# ML estimates for possibly hypothetical materials

ML-r²SCAN run on Tc3Mn on amorphous ZrO2 (remark: a learned potential made the glass; this method failed a lab check) finished: eWF = 4.2 eV
ML-r²SCAN run on IrSi3–Al2O3 interface, with 7 interfacial O atoms per nm² (remark: a learned potential made the glass; this method failed a lab check) finished: eWF = 4.3 eV
ML-r²SCAN run on AlSi3–HfO2 interface, with 4.5 interfacial O atoms per nm² (remark: a learned potential made the glass; this method failed a lab check) finished: eWF = 3.6 eV
ML-r²SCAN run on largely disordered AlHf–HfO2 interface (remark: a learned potential made the glass; this method failed a lab check) finished: eWF = 3.6 eV
ML-r²SCAN run on crystalline RuYN2 on amorphous Al2O3 (remark: a learned potential made the glass; this method failed a lab check) finished: eWF = 3.6 eV
ML-r²SCAN run on Pd3In–HfO2 interface (remark: a learned potential made the glass; this method failed a lab check) finished: eWF = 4.6 eV
ML-r²SCAN run on crystalline Ta3PtC4–Al2O3 interface (remark: a learned potential made the glass; this method failed a lab check) finished: eWF = 4.1 eV
ML-r²SCAN run on AgMo–HfSiO4 interface, with 4.5 interfacial O atoms per nm² (remark: a learned potential made the glass; this method failed a lab check) finished: eWF = 4.8 eV
ML-r²SCAN run on crystalline Hf3Cr–Al2O3 interface (remark: a learned potential made the glass; this method failed a lab check) finished: eWF = 3.6 eV
ML-r²SCAN run on AlHf–ZrO2 interface, with 7 interfacial O atoms per nm² (remark: a learned potential made the glass; this method failed a lab check) finished: eWF = 3.6 eV
ML-r²SCAN run on NbRe–Al2O3 interface, with 7 interfacial O atoms per nm² (remark: a learned potential made the glass; this method failed a lab check) finished: eWF = 4.6 eV
ML-r²SCAN run on BaAl–ZrO2 interface (remark: a learned potential made the glass; this method failed a lab check) finished: eWF = 3.5 eV